Estimates for ideal, clean interfaces

1. YAg(111) (Pm-3m)/SrMg$_{2}$As$_{2}$(10-11) (P-3m1) stack: ML-estimated r2SCAN+rVV10 (remark: this method failed a lab check: work of separation) work of separation 1.33 J/m²